Surrogate-model predictions

InGaZnO4 (P2/m), La_Ga-V_In pair, an ordered alloy | ML-HSE06 | pair binding energy (La_Ga(0) + v_In(-3) → La_Ga–v_In(-3)): 0.48 eV
zinc-blende AlAs, Mg_Al-S_As pair | ML-HSE06 | energy released by the reaction Mg_Al(-1) + S_As(+1) → Mg_Al–S_As(0): 0.86 eV
anatase TiO2, Cl replacing an O atom paired with substitutional Te on the O sublattice | estimated HSE06 | charge-neutral pair binding energy: 0.1 eV
monoclinic HfO2, Nb on the Hf site paired with a F atom at an interstitial site | ML-estimated HSE06 | stabilization energy of the pair in Nb_Hf(-1) + F_i(-1) → Nb_Hf–F_i(-2): -0.03 eV
α-quartz SiO2, nearest-neighbour pair of one Ga atom in place of a host Si atom and a single Te atom replacing O | estimated HSE06 | pair binding energy at total charge -1: 0.63 eV
HfZrO4 (Pc), complex of titanium at a hafnium site and a Co_i interstitial, an ordered alloy | surrogate HSE06 | binding energy for Ti_Hf(0) + Co_i(+1) → Ti_Hf–Co_i(+1): 0.37 eV
4H-SiC, nearest-neighbour configuration of one P atom in place of a host Si atom and substitutional Sn on the Si site | estimated HSE06 | binding energy of the +1 complex: 0.03 eV
silicon, C_i-Cl_i complex | ML-HSE06 | charge-conserving binding energy for C_i(0) + Cl_i(+1) → C_i–Cl_i(+1): 1.6 eV
monoclinic Ga2O3, Fe replacing a Ga atom paired with an extra, interstitial N atom | ML-estimated HSE06 | binding energy in the neutral charge state: 0.28 eV
β-Si3N4, silicon substituting for nitrogen paired with tantalum at a silicon site | ML-HSE06 | energy lowering upon pairing, Si_N(-1) + Ta_Si(-1) → Si_N–Ta_Si(-2): 0.84 eV
cubic InP (F-43m), one Ga atom in place of a host P atom with Sc on the In sublattice as its nearest neighbour | surrogate HSE06 | binding energy of the complex formed via Ga_P(+4) + Sc_In(0) → Ga_P–Sc_In(+4): 0.2 eV
CuAu-I ordered InGaAs2, Cl on As's site next to La on In's site, an ordered alloy | ML-HSE06 | binding energy evaluated at the valence band's top: 0.33 eV